Machine-learning estimates (not first-principles results):

We ran ML-r²SCAN+rVV10 with HSE06 band edges on Cmc2₁ Ca₃Ti₂O₇ (110) on Fm-3m Rb₂S (111) and found that its valence band offset ΔE_v (positive if lower in Rb₂S) is -1.76 eV. When monolayer Sb2Te3 on VTe2 is calculated with ML-r²SCAN+rVV10 with HSE06 band edges (remark: this method failed a lab check), the n-type SBH is 0.31 eV. When a rhombohedral Bi₃GdO₆(21-34) slab [R-3, no. 148] (from the bulk band edges) is calculated with ML-DFT-HSE06, the E_vac − E_VBM is 5.22 eV. We ran ML-r²SCAN on a learned potential's paths on O migration by the vacancy mechanism in Al2Ru2O7 [Fd-3m] (path: the easiest) and found that its migration barrier E_m is 0.82 eV. We ran ML-HSE06 + spin-orbit coupling on InAs0.75P0.25/In0.75Al0.25As on GaSb(110) (remark: this method failed a lab check) and found that its valence band offset ΔE_v (positive if lower in In₀.₇₅Al₀.₂₅As) is 0.00 eV. We ran ML-DFT-PBEsol on a tetragonal Ta₂Co(102) slab [I4/mmm, no. 139] and found that its WF is 4.25 eV. When Y7Cu8Pd8Ru2 [I4/mmm] is calculated with ML-DFT-r2SCAN, the G-modulus is 44.9 GPa. When a monoclinic Ca₂BiH(001) slab [P2₁/c, no. 14] is calculated with ML-DFT-r2SCAN, the surface energy γ is 0.60 J m⁻².